Neural-network predictions for real and hypothetical materials (not simulated directly).

We ran ML-r²SCAN with HSE06 band edges on In_Cd in tetragonal SnCd2SiP4 (space group I-4, no. 82) (remark: further charges may be stable) and found that its (+/0) level relative to the valence band maximum is 1.9 eV.